Estimated by a model fitted to DFT

estimated r2SCAN+rVV10 predicts that Bi2OS2(001) with a ScF3(110) overlayer has an ideal work of separation of 0.32 J m-2.

estimated r2SCAN+rVV10 predicts that Bi2O3(010) with a TiAl(101) overlayer (remark: this method failed a lab check: work of separation) has an ideal work of separation of 1.8 J m-2.

estimated r2SCAN+rVV10 predicts that RbHoSe2(10-14) with a HgCdTe2(100) [zincblende (110)] overlayer has an ideal work of separation of 0.38 J m-2.

estimated r2SCAN+rVV10 predicts that I41/amd Mo2N(001) on P4/mcc NbTe4(100) has an ideal work of separation of 1.67 J m-2.

estimated r2SCAN+rVV10 predicts that SrNb2O6(010) with a LiZn(110) overlayer (remark: this method failed a lab check: work of separation) has an ideal work of separation of 1.24 J m-2.

estimated r2SCAN+rVV10 gives Co2Si(001) with a Nd(0001) overlayer an ideal work of separation of 3.48 J m-2.

estimated r2SCAN+rVV10 gives BeAl2O4(010) with a ZrRu(110) overlayer (remark: this method failed a lab check: work of separation) an ideal work of separation of 1.97 J m-2.

estimated r2SCAN+rVV10 predicts that HfSi(210) with a Ta2Se(001) overlayer has an ideal work of separation of 0.62 J m-2.